Estimates, from a fitted model

# ML-estimated bandgap [electron-volts]; ML-estimated Debye temperature θ_D [K]
Ti0.8Si0.2ClO 1.7 300
TbBrO 5.3 240
Ga1.18Sb0.82Se0.15 0.67 260
Ba3La2(PS4)4 (Pbcn) 3.6 250
SiAg2S3 2.8 220
YCd3As3 0.57 240
TaTl3O4 2.8 140
EuTmAgS3 2.0 240